# Machine-learning estimates (not simulated directly)

BaCa4O5 (C2/m), Ba and Ca on each other's sites, charge: 0
functional: ML-r2SCAN
energy required to interchange two atoms on nearby lattice sites: 0.2 eV

CaHgPb (P6<sub>3</sub>mc), pair of Hg_Pb and Pb_Hg antisite defects, charge: 0
functional: ML-r2SCAN
energy required to interchange two atoms on nearby lattice sites: 0.3 eV

ScGaO<sub>3</sub> (P6<sub>3</sub>/mmc), pair of Ga_Sc and Sc_Ga antisite defects, charge: 0
functional: ML-r2SCAN
energy required to interchange two atoms on nearby lattice sites: 1.0 eV

TeO2 (P41212), O and Te on each other's sites, charge: 0
functional: ML-r2SCAN
energy required to interchange two atoms on nearby lattice sites: 6.6 eV